Surrogate-model predictions

With surrogate HSE06, we obtain for a Mn–H defect pair (Mn(i)–H(i)) in C (space group Fd-3m) a pair binding energy (H(i) (q = 0) + Mn(i) (q = +1) → (H(i)–Mn(i)) (q = +1), positive means attraction) of 2.88 eV.
With estimated HSE06, we obtain for La on Mg's site next to a vacancy of O in MgO (space group Fm-3m) (remark: shallow levels aren't counted) a (+1/+2) level relative to the valence band maximum of 3.18 eV.
Calculations on a S–Ge defect pair (S(As)–Ge(Ga)) in zinc-blende GaAs (space group F-43m) with ML-HSE06 (remark: shallow levels aren't counted) yield a (0/+2) level relative to the valence band maximum of 0.93 eV.
Calculations on a vacancy–Mg defect pair (Va(N)–Mg(Ga)) in wurtzite GaN with ML-estimated HSE06 yield a pair binding energy (neutral defects, positive means attraction) of 3.9 eV.
Calculations on Be on Hf's site next to K on Zr's site in HfZrO4 (space group Pc) (an ordered alloy) with ML-predicted HSE06 yield a pair binding energy (Be(Hf) (q = -2) + K(Zr) (q = -3) → (Be(Hf)–K(Zr)) (q = -5), positive means attraction) of -0.08 eV.
With ML-HSE06, we obtain for Mo migration by the interstitial mechanism in GeO2 (space group P42/mnm) (rutile, charge +2) a migration barrier of 1.79 eV.
With ML-HSE06, we obtain for C on Si's site next to interstitial vanadium (V, which isn't a vacancy) in diamond cubic Si (space group Fd-3m) a pair binding energy (Fermi energy at the valence band edge, positive means attraction) of -0.03 eV.
Calculations on a Si–C defect pair (Si(B)–C(N)) in hexagonal BN with ML-predicted HSE06 yield a pair binding energy (C(N) (q = -1) + Si(B) (q = -1) → (C(N)–Si(B)) (q = -2), positive means attraction) of -0.38 eV.
With ML-HSE06, we obtain for a Na–Zr defect pair (Na(i)–Zr(Hf)) in monoclinic HfO2 a pair binding energy (Zr(Hf) (q = 0) + Na(i) (q = +1) → (Zr(Hf)–Na(i)) (q = +1), positive means attraction) of 0.04 eV.
Calculations on a Li–Mn defect pair (Li(i)–Mn(Ga)) in β-Ga2O3 with ML-estimated HSE06 yield a pair binding energy (neutral defects, positive means attraction) of 2.01 eV.
With ML-HSE06, we obtain for Au on Si's site next to Ge on Si's site in 4H-SiC (space group P63mc) a pair binding energy (Fermi energy at the valence band edge, positive means attraction) of -0.07 eV.
With estimated r2SCAN, we obtain for vacancy-assisted diffusion of substitutional O on Ge sites in diamond-cubic Ge (space group Fd-3m) (1+ charge state) a migration barrier of 1.53 eV.
Calculations on a Cu–Cu defect pair (Cu(i)–Cu(i)) in α-Al2O3 with ML-predicted HSE06 (remark: shallow levels aren't counted) yield a (+2/+3) level relative to the valence band maximum of 2.41 eV.
With surrogate HSE06, we obtain for a H–Ge defect pair (H(i)–Ge(In)) in zinc-blende InP a pair binding energy (Ge(In) (q = +1) + H(i) (q = -1) → (Ge(In)–H(i)) (q = 0), positive means attraction) of 0.96 eV.
Calculations on Sc on Ti's site next to interstitial Mn in rutile TiO2 (space group P42/mnm) with ML-HSE06 yield a pair binding energy (Sc(Ti) (q = -1) + Mn(i) (q = +3) → (Sc(Ti)–Mn(i)) (q = +2), positive means attraction) of 0.36 eV.
Calculations on a Cl–N defect pair (Cl(i)–N(O)) in hexagonal La2O3 with ML-estimated HSE06 yield a pair binding energy (N(O) (q = +4) + Cl(i) (q = +1) → (N(O)–Cl(i)) (q = +5), positive means attraction) of 0.3 eV.